ML estimates for possibly hypothetical materials (not simulated directly)

[ML-DFT-HSE06] Ba₅FeMo₄O₁₅ (P1): estimated E_gap = 1.00 eV
[ML-r²SCAN+rVV10 with HSE06 band edges] PtSi (101) [Pnma] deposited on Sr₃SiO (100) [Pnma] (remark: this method failed a lab check): electron barrier height = 0.79 eV